Note: every value here is a machine-learned estimate of the named method's result; none was calculated or measured. Some random noise has been added.

ML-r2SCAN+rVV10 | Ag(001) bonded to delafossite-structured PdCoO₂(011̄2) with a sheet density of 8.1e14 F atoms per cm² in between (remark: this method has passed no lab check, and failed one on pairs that react) | relaxed separation work | 1.4 J m-2
For the interfacial work of separation (both surfaces relaxed, impurity retained by the one that binds it more strongly) of rutile-structured IrO₂(110) coated with Ir(001), with an amount of C equivalent to 0.82 ML at the boundary (remark: not checked against measurements), ML-r²SCAN yields 2.5 J m-2.
[ML-HSE06] The Eb for neutral defects (energy released on pairing) for Au on Si's site next to Ca on Si's site in zinc-blende SiGe (F-43m, an ordered alloy) is 1.1 eV.
The ML-r²SCAN functional places the film-substrate work of separation (including relaxation, with the impurity remaining on the surface where it is more stable) for Zn(0001) bonded to anti-CdI2-structured Ta₂C(011̄2) with an amount of N equivalent to 0.13 ML in between (remark: not checked against measurements) at about 2.17 J m-2.
For the Ta_i defect at the interface that Ge(110) forms with VSi₂ (remark: an idealized interface), ML-r²SCAN gives the best-site segregation energy (interface minus semiconductor interior) as -3.7 eV.
Evaluating the relaxed separation work for B-terminated aluminium diboride-structured HfB₂(0001) coated with Al₃Sc(111), with 0.38 ML of Cr at the boundary (remark: this method has passed no lab check, and failed one on pairs that react) with ML-r2SCAN+rVV10 gives about 4.09 J m-2.
Using ML-r²SCAN, we find that the interfacial dopant segregation energy for HfN (rock salt) on Si(110) with an extra N atom between lattice sites at the interface (remark: an idealized interface) is -1.91 eV.
The ML-r2SCAN+rVV10 number for the film-substrate work of separation (including relaxation, with the impurity remaining on the surface where it is more stable) of the CuPd(110)/In₂O₃(110) (bixbyite type) interface after the addition of Cl at 13.8 atoms per nm² (remark: this method failed a lab check: a work of adhesion's change between two substrates) is about 0.5 J m-2.
The ML-r²SCAN number for the relaxed adhesion energy (work per area to split the interface, minimized over which surface keeps the impurity) of Pd(111) bonded to S-terminated 211 MAX-structured Ti₂SC(0001) with F at 0.11 monolayer coverage in between (remark: not checked against measurements) is about 0.8 J m-2.
According to ML-HSE06, the association energy (neutral pair from neutral constituents, positive if bound) for a complex of interstitial iron and interstitial sodium in zircon-type ZrSiO4 equals 0.2 eV.
The relaxed separation work (lower of the values for leaving the impurity on the film or on the substrate) obtained with ML-r²SCAN for rock salt-structured NaCl(001) covered first with 5.6 Cl atoms per square nanometre and then with Sb(0001) (remark: not checked against measurements) is 0.13 J m-2.
ML-HSE06 predicts the interstitial detachment energy (cost of moving the added interstitial far from the cluster, all species neutral) for Pt at an interstitial site attached to a vacant site bordered by two N in substitutional positions in germanium (Ge) to be 2.79 eV.
The value we adopt for the ML-r2SCAN+rVV10 relaxed work of separation of the Rh(111)/FeB-structured TiSi(110) stack with 3.6e14 atoms/cm² of C between the layers (remark: this method has passed no lab check, and failed one on pairs that react) is 4.1 J m-2.
